Machine-learned estimates follow: all values approximate what the named method would give, and none is a calculation or measurement. Some random noise has been added.

The interface segregation energy (lowest-energy interface site minus semiconductor bulk site) for the Sn-on-Si substitution at the plane of contact between PtGa2 and SiGe(110) (remark: an idealized interface), according to estimated r2SCAN, is -0.6 eV.
Here the segregation energy (energy change on moving the dopant from inside the semiconductor to its most stable interface site) for an interstitial O atom at the interface of Si(111) with an overlayer of ZrGe (remark: an idealized interface) is given by estimated r2SCAN as -0.6 eV.
Turning to the interface between W(110) and rutile-type IrO2(100) containing 9.4 Cl atoms per square nanometre (remark: this method has passed no lab check, and failed one on pairs that react), the estimated r2SCAN+rVV10 relaxed separation energy per unit area amounts to about 0.3 J/m².
We report the estimated HSE06 neutral-pair binding energy for In0.5Ga0.5As, with In and Ga in alternate (001) planes (the real alloy is mostly random) with P substituting for As sitting right next to the Fe_i defect as 0.8 eV.
Method: estimated r2SCAN; property: relaxed work of adhesion; structure: α-silicon nitride-type Si3N4(0001) covered first with S at a coverage of 0.82 ML and then with Li(110) (remark: not checked against measurements); value: 1.22 J/m2.
The short answer is that the estimated HSE06 defect binding energy (pair and separate parts all uncharged, positive means bound) for Se occupying one Ge site paired with Cr at a site normally held by Ge at nearest-neighbour distance in SiGe, ordered as zinc blende (the real alloy is random) is 1.5 eV.
For the dopant segregation energy (positive if the dopant prefers the semiconductor interior to every interface site) of In at a site normally held by Si at the LaSi2/SiGe(001) interface (remark: an idealized interface), estimated r2SCAN yields -0.7 eV.
The estimated HSE06 prediction for the pair binding energy of an adsorbed Cr atom and an adsorbed Fe atom in adjacent positions in the monolayer MoSe2 lattice (remark: all defects neutral) is 2.0 eV.
The entry for an interstitial Hf atom trapped by a vacant site bordered by three Mg in substitutional positions in silicon records the estimated HSE06 trap binding energy (last interstitial only, all species neutral, positive if trapped) as 1.9 eV.
The table lists the estimated HSE06 neutral-state binding energy for SiGe, ordered as zinc blende (the real alloy is random) with the Zr-on-Si substitution sitting right next to substitutional Pt on the Si site as 0.8 eV.
In the estimated r2SCAN description of the Tl(0001)/Ti-ended 211 MAX-type Ti2AlN(0001) interface after the addition of an amount of F equivalent to 0.33 ML (remark: not checked against measurements), the relaxed separation work (lower of the values for leaving the impurity on the film or on the substrate) is about 1.5 J/m².
Using estimated r2SCAN, we find that the interfacial segregation energy for substitutional As at the TiAl (L10)/Si(001) interface (remark: an idealized interface) is about -0.8 eV.
Property: work of separation (relaxed, with the impurity staying on whichever surface gives the lower energy); system: PtCoO2(01-12) (delafossite structure) covered first with an amount of B equivalent to 1.06 ML and then with Nb(110) (remark: not checked against measurements); estimated r2SCAN value: 2.0 J/m².
